Estimates from a network trained on simulations for real and hypothetical materials

formula  symmetry  functional  remark  result
MgSiN2(100) with a BaAgSb(10-10) overlayer  -  ML-r²SCAN+rVV10 with HSE06 band edges  -  valence band offset of the film with respect to the substrate 2.77 eV
In1 Ni2 Sc2  #65  ML-r²SCAN, quasi-harmonic to first order  -  r²SCAN orientation-averaged coefficient of linear thermal expansion at 300 K 12.3 ×10⁻⁶ K⁻¹
Ga1 Pd2 Rh1 Sc4  #166  ML-r²SCAN  -  bulk modulus 118 GPa
Fm-3m Pb(100) on C2/c Ba2ZnO3(001)  -  ML-r²SCAN+rVV10  this method failed a lab check  work of separation W_sep 0.64 J m-2
Bi8 Ge1 Ti1  #1  ML-r²SCAN+rVV10  -  formation enthalpy 0.02 eV atom⁻¹
SnAsS2N3  P1  ML-r²SCAN and r²SCAN+rVV10  -  ε(0) 13.3
Nb2 O7 Sr3  #65  ML-r²SCAN+rVV10  -  Drude plasma frequency 3.42 eV
Pd3Pt on an amorphous HfSiO4 substrate  -  ML-r²SCAN  a learned potential made the glass; this method failed a lab check  eWF 5.17 eV